Estimates, from a fitted model

Columns: ML-estimated band gap [eV]; ML-estimated volume per atom [Å³]; ML-estimated Youngs modulus [GPa]; ML-estimated T_m [K]; ML-estimated thermal conductivity [W/(m K)]
Ca$_{6}$LaNi$_{4}$Br$_{5}$O$_{9}$, 2.97 16.62 87 1661 2.24
In$_{3}$AgTl$_{2}$Se$_{6}$, 1.40 27.9 34.7 917 0.397
Ca$_{2}$YPO$_{6}$, 6.33 12.54 165 2127 2.80
HoBSeO$_{2}$, 3.38 18.27 54 1418 4.10
BaNaNdS$_{3}$, 3.28 26.5 65 1669 1.58
TmBiP2O8, 4.38 12.94 119 1487 2.06
SmSb2NO5, 2.96 14.91 85 1285 1.68
Cu0.204Zn0.476Al0.64Ge0.35O2, 3.89 11.35 169 1744 4.01
CdAg$_{2}$SiSe$_{4}$, 2.01 25.0 41.0 1115 0.430
Na$_{1.96}$Li$_{0.04}$Ga$_{2}$SnS$_{6}$, 2.76 24.4 32.0 952 1.39
BaAuSe$_{2}$, 1.41 28.8 37.5 1206 0.85
Ca2Si0.3Ge0.7O4, 5.58 13.62 122 2086 2.97
BiS$_{6}$Sc$_{3}$, 1.44 21.5 86 1596 1.38
KCd0.3Ba0.7F3, 7.66 18.30 53 1188 1.42
Mn$_{0.42}$Bi$_{2}$O$_{0.9}$Se$_{2.1}$, 0.54 24.0 58 995 0.72
Ag$_{2}$LaPt$_{3}$S$_{6}$, 1.14 20.2 62 1293 1.30
GeCl$_{2}$, 4.09 26.0 22.8 415 1.57
Rb$_{4}$(ZrSe$_{5}$)$_{3}$, 1.82 29.7 31.4 1063 0.88
NaGaSn0.15Ge2.85Se8, 2.33 26.5 34.6 877 0.71
In$_{1.46}$Cu$_{0.54}$Se$_{2.3}$, 1.02 26.5 49.1 1205 2.79
F-43m ZnS0.99Se0.01, 3.61 19.81 88 1914 15.0
Tl$_{0.8}$In$_{0.93}$Sn$_{0.07}$Se$_{2}$, 1.70 28.3 33.7 956 0.475
Cu$_{0.75}$NO$_{2.25}$, 2.71 12.38 35.4 512 2.25
NiAs$_{2}$Pb$_{2}$O$_{8}$, 3.28 14.03 81 1255 1.63